Surrogate-model predictions

Formula & Functional & Remark & Ideal work of separation (W$_{sep}$) [J m⁻²] \\
\hline
P63/mmc Zr3Al3C5(0001) on Fm-3m NdTe(100) & ML-predicted r2SCAN+rVV10 & - & 1.28 \\
orthorhombic HfSi$_2$(010) on top of orthorhombic BaAu$_2$P$_4$(001) & ML-predicted r2SCAN+rVV10 & this method failed a lab check: work of separation & 2.55 \\
cubic RuSi(100) on top of zinc-blende AgI(100) & ML-predicted r2SCAN+rVV10 & - & 1.29 \\
rhombohedral Ti$_5$Al$_2$C$_3$(0001) on top of trigonal Pr$_2$O$_2$Se(0001) & ML-predicted r2SCAN+rVV10 & this method failed a lab check: work of separation & 2.25 \\
cubic Ir(100) on top of orthorhombic BaPd(010) & ML-predicted r2SCAN+rVV10 & - & 2.56 \\
tetragonal V$_8$N(110) on top of cubic CdS(110) & ML-predicted r2SCAN+rVV10 & this method failed a lab check: work of separation & 2.61 \\
hexagonal Co(0001) on top of hexagonal ZrB$_2$(0001) & ML-predicted r2SCAN+rVV10 & - & 5.11 \\
P63/mmc Os(10-10) on Fm-3m PtSn2(110) & ML-predicted r2SCAN+rVV10 & - & 3 \\